Estimates for ideal, clean interfaces

dicalcium germanide (100)/yttrium phosphate (110) stack / estimated r²SCAN+rVV10 / work of separation W<sub>sep</sub>: 0.72 J/m^2
Cu<sub>3</sub>Al(001)/strontium carbonate (100) stack / estimated r²SCAN+rVV10 (remark: this method failed a lab check: work of separation) / work of separation W<sub>sep</sub>: 0.86 J/m^2
chromium(111)/Nb<sub>3</sub>Au(111) stack / estimated r²SCAN+rVV10 / work of separation W<sub>sep</sub>: 4.26 J/m^2
FeNi<sub>3</sub>(111)/gold(111) stack / estimated r²SCAN+rVV10 / work of separation W<sub>sep</sub>: 3.16 J/m^2
bcc tungsten(110)/Pd<sub>3</sub>S(110) stack / estimated r²SCAN+rVV10 / work of separation W<sub>sep</sub>: 4.04 J/m^2
Pnma CoB(210) on Pm-3m CuAu3(100) / estimated r²SCAN+rVV10 / work of separation W<sub>sep</sub>: 3.32 J/m^2
zirconium(10-11)/strontium indate (100) stack / estimated r²SCAN+rVV10 (remark: this method failed a lab check: work of separation) / work of separation W<sub>sep</sub>: 4.55 J/m^2
tetragonal molybdenum dioxide (100)/yttrium phosphide (100) stack / estimated r²SCAN+rVV10 / work of separation W<sub>sep</sub>: 1 J/m^2
barium antimonate (11-20)/tin sesquisulfide (001) stack / estimated r²SCAN+rVV10 / work of separation W<sub>sep</sub>: 0.36 J/m^2
vanadium(110)/niobium diantimonide (20-1) stack / estimated r²SCAN+rVV10 / work of separation W<sub>sep</sub>: 3.18 J/m^2
Pt<sub>3</sub>Si(10-1)/ZrW<sub>2</sub>(110) stack / estimated r²SCAN+rVV10 / work of separation W<sub>sep</sub>: 5.71 J/m^2
barium nickelate (10-10)/hexagonal molybdenum ditelluride (0001) stack / estimated r²SCAN+rVV10 / work of separation W<sub>sep</sub>: 0.31 J/m^2